Surrogate-model predictions for possibly hypothetical materials (not calculations)

Na3N (space group Pm-3n) was studied in ML-HSE06, where its predicted band gap equals 0.56 eV. Within ML-HSE06, SrLaAgSn (space group F-43m) is found to have a predicted band gap of 0.00 eV. LiMgH2 (space group P-4m2) was studied in ML-HSE06, where its predicted band gap equals 0.00 eV. C12H20ClB5 (space group P-1) was studied in ML-HSE06, where its predicted band gap equals 5.25 eV. Cu6Cd3Sb4S12 (space group R3) was studied in ML-HSE06, where its predicted band gap equals 1.64 eV. Within ML-GW (G0W0@r2SCAN), nickel orthosilicate (Ni2SiO4) (space group Pbca) is found to have a predicted band gap of 4.42 eV. Within ML-HSE06, Tl2Sc2TeS6 (space group C2/m) is found to have a predicted band gap of 1.81 eV. Within ML-HSE06, CsRb2AlS3 (space group C2/m) is found to have a predicted band gap of 3.87 eV. PtSiAs (space group P2_1) was studied in ML-HSE06, where its predicted band gap equals 0.58 eV. FI (space group Cmcm) was studied in ML-HSE06, where its predicted band gap equals 2.20 eV. Within ML-HSE06, ZnGeP (space group C2/m) is found to have a predicted band gap of 0.13 eV. Within ML-HSE06, Ca3W2N6 (space group I4/mmm) is found to have a predicted band gap of 0.00 eV. Within ML-G0W0 with spin-orbit coupling, AgAl3Te2Se3 (space group P1) is found to have a predicted band gap of 3.03 eV. Sr2HfSnO6 (space group P21) was studied in ML-G0W0 with spin-orbit coupling, where its predicted band gap equals 6.38 eV. O5H4NCl3 (space group C2/m) was studied in ML-HSE06, where its predicted band gap equals 3.91 eV. Within ML-HSE06, RuIr2 (space group Pnma) is found to have a predicted band gap of 0.00 eV.